Estimates from a network trained on simulations:

RaSnSeS (P21/c), (001) surface by ML-r2SCAN+rVV10 → surface energy 0.4 J/m2
LiMg2OsH7 (P63/mmc, No. 194), Mg–Os exchange defect, charge: 0 by ML-r²SCAN → energy to exchange two nearby atoms 4.2 eV
Ho(SeO3)Cl (Pnma, No. 62) by ML-HSE → electronic permittivity 3.0
W (wolfram) (Pm-3n, No. 223), dilute Cu dopant by ML-r²SCAN → heat of solution from its element 1.2 eV
ordered Rb2Sn0.5Ge0.5O3 (I4122, No. 98) by ML-HSE → electronic permittivity 2.8
Mg3NbN3F (Pm-3m, No. 221) by ML-r²SCAN → plasma frequency 4.5 eV
K0.5Na0.5TaO3/SrTiO3 on CaHf0.75Ge0.25O3(001) by an ML model of a dielectric-dependent hybrid + SOC (remark: this method failed a lab check) → hole barrier from the first layer into the second -0.5 eV
trigonal Sb2Te (0001)/hexagonal AlN (11-20) interface by ML-r2SCAN+rVV10 with HSE06 band edges (remark: this method failed a lab check) → electron barrier 3.3 eV
film of trigonal Ge2As2Te5 (0001) on tetragonal FeGa3 (101) by ML-r2SCAN+rVV10 (remark: this method failed a lab check) → work of separation 1.1 J/m²
Ni7Pt2N (Cmcm, No. 63) by ML-r²SCAN → formation energy 0.0 eV/atom
a-Ga0.41Sn0.33Si0.26O1.795 by ML-r²SCAN (remark: a learned potential made the glass) → static dielectric constant 10
BaCr5S8 (C2/m, No. 12), N_S by ML-r2SCAN+rVV10 with HSE06 band edges (remark: further charges may be stable) → transition level above valence band (0/-1) 0.2 eV
Ru7W3 (P63mc) by ML-r²SCAN → resistivity at 300 K 63 μΩ cm
C8H5FeNO2S (P21/m, No. 11) by ML-r2SCAN+rVV10 → predicted band gap 2.5 eV
AlSb/In0.1875Al0.8125As0.125Sb0.875 heterojunction, strained to GaSb (001) by ML-HSE06 + SOC (remark: this method failed a lab check) → hole barrier from the first layer into the second 0.0 eV
Pt3In (P63/mmc, No. 194) by ML-r²SCAN → shear modulus 53 GPa
C12H14Cl2N2O8 (P-1, No. 2) by ML-r2SCAN+rVV10 → predicted band gap 3.6 eV
Ga(010) on LiYF4(112) (scheelite structure) by ML-r2SCAN+rVV10 with HSE06 band edges → electron barrier 4.1 eV
ordered Hg0.2Mg0.8S (P21/c, No. 14), (100)-oriented surface, from the bulk band edges by ML-r²SCAN → ionization potential 5.9 eV
ZrOTe (P1, No. 1), (111)-oriented surface by ML-r2SCAN+rVV10 → ionization potential 5.2 eV
MgZn3Se4 (R3) by ML-HSE → electronic permittivity 5.5
Sc5Cu (C2/m, No. 12), (001)-oriented surface by ML-GGA-PBEsol → work function 3.3 eV
amorphous Al66Si34 oxynitride with 40% N by ML-HSE (remark: a learned potential made the glass) → predicted gap with tail states 4.1 eV
Ba2In2P3 (C2/m, No. 12), (111)-oriented surface, from the bulk band edges by ML-HSE → ionization potential 3.2 eV
amorphous Sb67Mg20La8Y5 oxide by ML-HSE (remark: a learned potential made the glass) → predicted gap with tail states 3.9 eV
ZnY7Ti6N14 (R-3, No. 148) by ML-r²SCAN → bulk modulus 207 GPa
film of orthorhombic IrSi (011) on monoclinic Cu2GeS3 (010) by ML-r2SCAN+rVV10 (remark: this method failed a lab check) → work of separation 1.6 J/m²
Ga3FeN4 (I-42m) by ML-HSE → predicted band gap 2.6 eV
Ge/In0.875Al0.125P on Si(001) by ML-HSE06 + SOC (remark: this method failed a lab check) → hole barrier from the first layer into the second 0.9 eV
MoPt14Au3 (P4/mmm), Pt migration by the vacancy mechanism, path: the easiest by ML-r2SCAN on a learned potential's paths → migration barrier 1.3 eV
Ta4PdS8 (P63/mmc, No. 194), Ta–Pd exchange defect, charge: 0 by ML-r²SCAN → energy to exchange two nearby atoms 2.3 eV
Ge/Si0.53125Ge0.46875 heterojunction, strained to In0.625Al0.375As (001) by ML-HSE06 + SOC (remark: this method failed a lab check) → electron barrier from the first layer into the second -0.1 eV